Values estimated by a neural network for known or invented materials

Crystal  Theory  Remark  Result
R-3m Sb2Te2Se(0001) on P4mm BaTiO3(100)  ML-r2SCAN+rVV10 with HSE06 band edges  -  valence band offset ΔEv (positive if lower in BaTiO3) 2.23 eV
Fm-3m NaF(100) on P42/ncm AuBr(001), fit 2  ML-r2SCAN+rVV10 with HSE06 band edges  -  valence band offset ΔEv (positive if lower in AuBr) -2.80 eV
cubic LaAlO3(110)/monoclinic AlGa3N4(010) [wurtzite (11-20)] heterojunction  ML-r2SCAN+rVV10 with HSE06 band edges  -  valence band offset ΔEv (positive if lower in AlGa3N4) -1.70 eV
trigonal CaO2H2(0001)/rhombohedral CaPtF6(11-20) heterojunction  ML-r2SCAN+rVV10 with HSE06 band edges  -  valence band offset ΔEv (positive if lower in CaPtF6) 1.96 eV
hexagonal ZnO(11-20)/rhombohedral TlBiTe2(0001) heterojunction  ML-r2SCAN+rVV10 with HSE06 band edges  -  valence band offset ΔEv (positive if lower in TlBiTe2) -1.99 eV
cubic CaS(100)/orthorhombic K2PtS2(011) heterojunction, lattice match 2  ML-r2SCAN+rVV10 with HSE06 band edges  -  valence band offset ΔEv (positive if lower in K2PtS2) -0.95 eV
orthorhombic LaGaO3(001)/tetragonal Ba3TiS5(001) heterojunction  ML-r2SCAN+rVV10 with HSE06 band edges  -  valence band offset ΔEv (positive if lower in Ba3TiS5) -2.55 eV
Pmn21 Ag3PS4(100) on P4mm BaTiO3(110)  ML-r2SCAN+rVV10 with HSE06 band edges  -  valence band offset ΔEv (positive if lower in BaTiO3) 1.38 eV
monoclinic CuNbO3(110)/cubic PbF2(111) heterojunction  ML-r2SCAN+rVV10 with HSE06 band edges  -  valence band offset ΔEv (positive if lower in PbF2) 1.95 eV
hexagonal GdInO3(11-20)/orthorhombic RuP2(010) heterojunction  ML-r2SCAN+rVV10 with HSE06 band edges  4f levels left out  valence band offset ΔEv (positive if lower in RuP2) -1.98 eV
tetragonal BaTiO3(110)/cubic CoCr2O4(100) heterojunction  ML-r2SCAN+rVV10 with HSE06 band edges  -  valence band offset ΔEv (positive if lower in CoCr2O4) -1.05 eV
cubic HfO2(111)/trigonal CaMg2As2(0001) heterojunction  ML-r2SCAN+rVV10 with HSE06 band edges  -  valence band offset ΔEv (positive if lower in CaMg2As2) -3.96 eV
orthorhombic KAs(010)/cubic InP(111)A heterojunction, lattice match 2  ML-r2SCAN+rVV10 with HSE06 band edges  -  valence band offset ΔEv (positive if lower in InP) 0.65 eV
monoclinic In6S7(100)/cubic Rb2Se(111) heterojunction  ML-r2SCAN+rVV10 with HSE06 band edges  -  valence band offset ΔEv (positive if lower in Rb2Se) 0.27 eV
tetragonal Sr3SiO5(101)/cubic AlP(111)A heterojunction, lattice match 2  ML-r2SCAN+rVV10 with HSE06 band edges  -  valence band offset ΔEv (positive if lower in AlP) -1.96 eV
I4mm BaSrTi2O6(110) [perovskite (100)] on Fm-3m K2S(110)  ML-r2SCAN+rVV10 with HSE06 band edges  -  valence band offset ΔEv (positive if lower in K2S) -1.57 eV